About these data: all values are estimated by a machine-learned model of the named method and are neither calculated nor measured. Some random noise has been added.

The value we adopt for the estimated DFT-r2SCAN impurity-modified work of separation of Re (0001) deposited over 6.7e14 atoms/cm² of hydrogen on tetragonal zirconia-structured HfO2 (101) (remark: not checked against measurements) is 0.56 J/m^2.
For reference, the estimated r2SCAN+rVV10 work of separation (relaxed, with the impurity staying on whichever surface gives the lower energy) for Au (001) on TaN-terminated Ta2N (10-11) with fluorine at a coverage of 1.12 ML trapped beneath the film (remark: this method has passed no lab check, and failed one on pairs that react) is 0.3 J/m^2.
The estimated r2SCAN+rVV10 relaxed work of separation (impurity left on the energetically preferred surface) for the Os (0001)/ZnO (10-10) interface after the addition of sulfur at a dose of 7.0e14 cm^-2 (remark: this method failed a lab check: a work of adhesion's change between two substrates) is 0.7 J/m^2.
For a system consisting of the interface between Sn (100) and C54-structured TiSi2 (001) containing an amount of nitrogen equivalent to 1/3 ML (remark: not checked against measurements), the estimated DFT-r2SCAN relaxed work of separation (cost per unit area of detaching the film, with the impurity on the more favourable face) is about 0.5 J/m^2.
For reference, the estimated r2SCAN+rVV10 relaxed separation work (lower of the values for leaving the impurity on the film or on the substrate) for Mo (110) on polar orthorhombic hafnia-structured HfO2 (100) with 5.3e14 atoms/cm² of fluorine between them (remark: this method failed a lab check: a work of adhesion's change between two substrates) is 2.2 J/m^2.
The estimated r2SCAN+rVV10 prediction for the relaxed work of separation (impurity left on the energetically preferred surface) of Pt (111) on polar orthorhombic hafnia-structured ZrO2 (210) with 8.6e14 nitrogen atoms per square centimetre between them (remark: this method failed a lab check: a work of adhesion's change between two substrates) is 0.20 J/m^2.
As for an interface holding chlorine at a dose of 5.1e14 cm^-2 between In (101) and MoSi-terminated Mo3Si (001) (remark: not checked against measurements), the interfacial work of separation with estimated DFT-r2SCAN comes out at about 0.6 J/m^2.
For an interface holding a sheet density of 5.2e14 boron atoms per cm² between TiN (001) and MoB (112) (remark: not checked against measurements), we find the estimated DFT-r2SCAN relaxed work of separation (cost per unit area of detaching the film, with the impurity on the more favourable face) to be 1.7 J/m^2.
Estimated work of separation for Pt (111) deposited over 3.4 atoms of fluorine per square nanometre on baddeleyite-structured HfO2 (-111) (remark: this method failed a lab check: a work of adhesion's change between two substrates) (estimated r2SCAN+rVV10): 1.5 J/m^2.
The estimated r2SCAN+rVV10 result for the work of separation (relaxed, with the impurity staying on whichever surface gives the lower energy) of the interface between Ti (0001) and CaF2 (111) containing 1.2e15 nitrogen atoms per square centimetre (remark: this method failed a lab check: a work of adhesion's change between two substrates) is about 0.6 J/m^2.
The work of separation after relaxation obtained with estimated DFT-r2SCAN for a film of Mo (110) on TaN-terminated Ta2N (11-21) with 9.8e14 phosphorus atoms per square centimetre at the interface (remark: not checked against measurements) is 2.74 J/m^2.
This section concerns the Rh (111)-on-α-silicon nitride-structured Si3N4 (0001) interface carrying 0.44 ML of magnesium (remark: not checked against measurements), whose relaxed work of separation in estimated DFT-r2SCAN is about 2.0 J/m^2.
For YF3 (010) covered first with 0.45 ML of oxygen and then with Cd (0001) (remark: this method failed a lab check: a work of adhesion's change between two substrates), the work of separation after relaxation expected from estimated r2SCAN+rVV10 is about 0.7 J/m^2.
The table lists the estimated r2SCAN+rVV10 work of separation (relaxed, with the impurity staying on whichever surface gives the lower energy) for CuAu (101) deposited over 9.6e14 atoms/cm² of fluorine on TaSi2 (11-21) (remark: this method has passed no lab check, and failed one on pairs that react) as 0.28 J/m^2.
Entry for a film of La (001) on GaN (11-20) with 2.6 atoms of sulfur per square nanometre at the interface (remark: not checked against measurements): estimated DFT-r2SCAN relaxed interfacial work of separation = 2.0 J/m^2.
Next is Cr (110) in contact with YSi (111) across an interface containing 7.4 atoms/nm² of fluorine (remark: not checked against measurements), where estimated DFT-r2SCAN puts the relaxed separation work (lower of the values for leaving the impurity on the film or on the substrate) at 2.0 J/m^2.
Within the estimated DFT-r2SCAN approximation, the relaxed separation work for the Zr (0001)/Hf-terminated HfB2 (0001) stack with phosphorus at a dose of 8.4e14 cm^-2 between the layers (remark: not checked against measurements) takes the value 3.12 J/m^2.
